Surrogate-model predictions

## bixbyite In2O3, Hf on In's site next to La on In's site
surrogate HSE06 results
binding energy, neutral complex from neutral partners: 0.12 eV

## 4H-SiC (P63mc), extra C atom between lattice sites as a nearest neighbour of Bi substituting for C
ML-estimated HSE06 results
remark: shallow levels aren't counted
0/-1 level relative to the VBM: 2.06 eV